Estimates, from a fitted model

Columns: ML-estimated bulk modulus [GPa]; ML-estimated volume per atom [Å³]
KC$_{3}$ is 26.6 18.74
PbB2Si2O8 is 86 11.06
Rb$_{2}$Al$_{2}$O(VO$_{4}$)$_{2}$ is 41.9 16.33
Zr(ZnO2)2 (space group Fd-3m) is 160 11.69
SmInS$_{2}$Se is 62 24.3
Fe$_{2}$SO$_{6}$ is 93 11.39
ZrGeP is 129 17.55
TaO$_{0.196}$C$_{0.784}$ is 334 11.23
Sr0.8Cd0.2CO3 is 70 12.59
Fe$_{0.03}$W$_{2.97}$Au$_{0.9}$ is 302 15.97
Cr$_{2}$CdGe is 97 15.69
Ni$_{2}$Nd$_{3}$N$_{7}$ is 144 13.10
CaCdB$_{4}$H$_{16}$ is 18.2 10.44
CaHfF6 is 44.6 18.38
V$_{1.6}$B$_{0.4}$Al$_{20.2}$ is 87 16.57
Sb2OI is 32.5 27.6
LiEuTl is 26.5 28.2
P4Ir5 is 247 14.35
W$_{2}$N is 382 11.91
W$_{3}$Sb$_{6.43}$Te$_{0.57}$ is 116 22.4
NaV(SiS3)2 is 36.2 20.6
Ce$_{3}$Sb$_{11}$ is 56 28.7
Sr2CaZn2(GdO4)2 is 117 13.94
Ca$_{0.7}$Sr$_{0.3}$Zn$_{2}$Sb$_{2}$ is 49.5 26.0